Cu3Be2O5 in C2, temperature: 300 by ML-DFT-r2SCAN -> mean κ_lat at 300 K with no phonon–isotope scattering (r2SCAN phonon BTE) 14.4 W/m·K